# Surrogate-model predictions for possibly hypothetical materials (not simulated directly)

We ran ML-r²SCAN+rVV10 with HSE06 band edges on a cubic Sc₃InN (110) contact on γ-Mg₂GeO₄ (110) (remark: this method failed a lab check) and found that its n-type Schottky barrier height is 0.92 eV.